NH₄MgBr₃ in No. 173 by ML-HSE -> ε∞ 2.97
BaCa₈Sb₆ in No. 148 by ML-r2SCAN and r2SCAN+rVV10 -> ε∞ 7.48
MgLu2O4 in P2/m by ML-HSE -> ε∞ 3.53
Ge₄Bi₁₀C₆O₃₅ in No. 147 by ML-r2SCANh -> ε∞ 4.37
GaSiTe2Pb2 in P3 by ML-HSEsol -> ε∞ 12.1
Sr24Mn7PdO40 in P21/m by ML-HSE -> ε∞ 4.09
Li₆CuAl₄O₁₀ in No. 2 by ML-r2SCAN and HSE06 -> ε∞ 2.96
RhSeBr in No. 12 by ML-r2SCAN and r2SCAN+rVV10 -> ε∞ 9.6
LiHfPtIn in No. 216 by ML-HSE -> ε∞ 15.8
Ga₅N₆ in No. 10 by ML-r²SCAN -> ε∞ 5.92
H₂Mg(SO₄)₂ in No. 14 by ML-HSE -> ε∞ 2.25
YSb₃Te₆ in No. 160 by ML-r²SCAN -> electronic contribution to the dielectric constant from r2SCAN 22.9
BaSbO₂I in No. 63 by ML-r²SCAN -> electronic contribution to the dielectric constant from r2SCAN 4.28
ordered Ba₀.₅Sr₀.₅Ra₂MoO₆ in No. 1 by ML-HSE -> ε∞ 4.14
BaAg2SiSe4 in I222 by ML-r²SCAN -> electronic contribution to the dielectric constant from r2SCAN 6.55
ordered Cs₀.₇₅Rb₀.₂₅Au in No. 164 by ML-r²SCAN -> ε∞ 5.03
Y₂NiS₄ in No. 227 by ML-HSE -> ε∞ 6.38
Si11As7 in P2/m by ML-r²SCAN -> electronic contribution to the dielectric constant from r2SCAN 8.9
Y3GdO6 in R-3 by ML-HSE -> ε∞ 3.56
TlGeSe₃ in No. 55 by ML-PBEsol+U -> ε∞ 8.8
Er₂MgSe₄ in No. 8 by ML-r2SCAN and r2SCAN+rVV10 -> ε∞ 6.29
NaYS₄ in No. 125 by ML-HSE -> ε∞ 5.46
Cd4GeO6 in Cc by ML-r²SCAN -> electronic contribution to the dielectric constant from r2SCAN 4.60
Cs₄Rb₂Y₆Te₉Se₃ in No. 2 by ML-HSE -> ε∞ 5.30
Te₂SO₇ in No. 31 by ML-r2SCAN and r2SCAN+rVV10 -> ε∞ 3.87
Ba₆U₃Cu₄Ge₈Se₁₈ in No. 31 by ML-r2SCANh -> ε∞ 8.5
BiVO₃ in No. 15 by ML-HSEsol -> ε∞ 6.59
YLa₅Ti₃SeO₁₈ in No. 1 by ML-r²SCAN -> electronic contribution to the dielectric constant from r2SCAN 4.84
Ba₃B₂Rh₄O₁₂ in No. 33 by ML-r2SCANh -> ε∞ 5.05
K₂Pu₃Tl₇Te₉O₁₂ in No. 206 by ML-r²SCAN -> ε∞ 8.3
Tl₃Ga₉O₂S₁₃ in No. 174 by ML-r²SCAN -> electronic contribution to the dielectric constant from r2SCAN 5.45
Ba₃O₂(O₂) in No. 107 by ML-r²SCAN -> ε∞ 3.80